Predictions of a model fitted to DFT for real and hypothetical materials (not first-principles results):

Calculations on Ba3Nb2NiO9 [P-3m1, #164] (at 300 kelvin) with ML-r²SCAN+U yield a 90% quantile of the κL-weighted phonon frequency distribution of 262 cm^-1.

With ML-r²SCAN, we obtain for AlLaSi [P-6m2, #187] an electronic DOS at the Fermi energy of 0.19 per eV per atom.

With ML-r²SCAN, we obtain for Al5PdSc6 [Cmmm, #65] a CIE 1976 lightness of 79.

Calculations on Mg2Rh3Al [R-3m] with ML-r²SCAN yield an ε′(633 nm) of -8.

With ML-r²SCAN, we obtain for Ag2BMg2Rh4 [I4/mmm, #139] an ε′(633 nm) of -5.

Calculations on Bi3LuO16Sb4 [P-1, #2] with ML-r²SCAN yield an incompressibility K of 126 GPa.

With ML-r²SCAN with HSE06 band edges, we obtain for H_i in beta-AlBaF5 (in the growth environment that most promotes this defect) (remark: further charges may be stable) a formation energy E_f of the defect with charge 0 for a Fermi level at the top of the valence band of 3.6 eV.

With ML-r²SCAN, we obtain for Hf6Mo5Nb [Cmmm, #65] an E_form (SOC) of -0.1 eV per atom.